Rough figures, taken from calculations and perturbed at random.

Approximate r2SCAN (Ansatz, on VASP's structure) shift of the electron barrier for silicon contacted by amorphous Ti₀.₅₀Si₀.₅₀ (sample 14) with As in place of Si at site 4 of plane 5 (4 neighboring Si atoms): about -0.6 eV.
Note that the approximate r2SCAN (VASP, relaxed, k points: 3) shift of the electron barrier for gallium substituted for silicon at site 6 (next to 2 Ti and 4 Si) in atomic layer 2 of wide sample 3 of an amorphous Ti₀.₅₀Si₀.₅₀ contact on silicon is about 0.03 eV.
Density functional theory with approximate HSE06 + spin-orbit coupling puts the shift of the electron barrier for the Se_Si defect coordinated to 1 Ge and 3 Si at site 1 in plane 5 of Si₀.₅Ge₀.₅/a-Ti₀.₃₃(Si,Ge)0.67 junction sample 4 at -0.53 eV.
In this work, the shift of the electron barrier for As for Si in plane 3 (site 4, with 4 Si as neighbours) at a contact of amorphous Ti0.50Si0.50 on Si, sample 26 at the approximate r2SCAN (Ansatz, unrelaxed, k points: 2) level is about -0.2 eV.
For the As_Ge substitutional defect with 4 Ti, 1 Ge and 1 Si neighbours in the a-Ti₀.₆₂(Si,Ge)0.38 contact layer on Si₀.₅Ge₀.₅ (site 2 of sample 2), we find the approximate r2SCAN (VASP, relaxed, force limit: 0.01) shift of the electron barrier to be -0.2 eV.
For wide sample 3 of the a-Ti₀.₅₀(Si,Ge)0.50/Si₀.₅Ge₀.₅ contact stack with S in place of Si in the film (site 23, coordination shell of 7 Ti, 1 Ge and 1 Si), the approximate r2SCAN (VASP, relaxed) shift of the electron barrier is 0.0 eV.
Applied to S_Ge at the a-Ti₀.₃₃(Si,Ge)0.67/Si₀.₅Ge₀.₅ contact (plane 2, site 4, 2 Ge + 2 Si neighbours, sample 2), approximate r2SCAN (VASP, relaxed) gives the shift of the electron barrier as -0.79 eV.
Approximate HSE06 + spin-orbit coupling | the P_Si defect coordinated to 2 Ge and 2 Si at site 1 in plane 3 of Si₀.₅Ge₀.₅/a-Ti₀.₅₀(Si,Ge)0.50 junction sample 3 | shift of the electron barrier | about -0.43 eV
The short answer is that the approximate r2SCAN (VASP, relaxed) shift of the electron barrier for the selenium atom replacing silicon at film site 3, with 6 titanium and 1 silicon neighbours, in wide sample 8 of an amorphous Ti₀.₅₀Si₀.₅₀ contact to silicon is about -0.03 eV.
We consider P in a void of the film (site 1, with 1 Ti, 2 Ge and 4 Si as neighbours) at a contact of amorphous Ti0.50(Si,Ge)0.50 on Si0.5Ge0.5, sample 14, for which the approximate r2SCAN (VASP, relaxed, k points: 4) shift of the electron barrier is about -0.04 eV.
With exchange and correlation described by approximate r2SCAN (VASP, relaxed), the shift of the electron barrier for the tin atom replacing silicon at film site 22, with 8 titanium and 2 silicon neighbours, in wide sample 4 of an amorphous Ti₀.₅₀Si₀.₅₀ contact to silicon is about 0.00 eV.
According to approximate r2SCAN (VASP, relaxed, spin orbit: False), the shift of the electron barrier for Si-site In at the junction of amorphous Ti₀.₅₀Si₀.₅₀ with Si (sample no. 9, layer 2, site no. 2, local environment: 2 Ti, 4 Si) equals 0.2 eV.
The approximate r2SCAN (VASP, unrelaxed, k points: 2) prediction for the shift of the electron barrier of P in a void on the film side of the a-Ti₀.₅₀Si₀.₅₀/Si interface (sample 23, site 2, coordinated by 3 Ti and 5 Si) is about 0.1 eV.
Property: shift of the electron barrier; system: the P-on-Si substitution with 1 Ni and 3 Si neighbours in the film of the a-Ni₀.₅₀Si₀.₅₀-on-Si contact (site 1, sample 3); approximate r2SCAN (Ansatz, on VASP's structure, k points: 4) value: 0.17 eV.
Q: What is the approximate HSE06 + spin-orbit coupling shift of the electron barrier for the amorphous Ti₀.₃₃(Si,Ge)0.67 contact to Si₀.₅Ge₀.₅ with Si replaced by B at film site 2 (sample 3, neighbouring atoms 2 Ti, 3 Ge and 1 Si)? A: 0.2 eV.
Next is the amorphous Ti₀.₅₀(Si,Ge)0.50 contact to Si₀.₅Ge₀.₅ with Si replaced by P at film site 9 (sample 6, neighbouring atoms 4 Ti, 1 Ge and 1 Si), where approximate r2SCAN (VASP, relaxed, force limit: 0.01) puts the shift of the electron barrier at about 0.13 eV.
For Ga for Si in plane 3 (site 3, with 4 Si as neighbours) at a contact of amorphous Ni0.50Si0.50 on Si, sample 4, the approximate r2SCAN (VASP, unrelaxed, k points: 8) shift of the electron barrier is 0.37 eV.
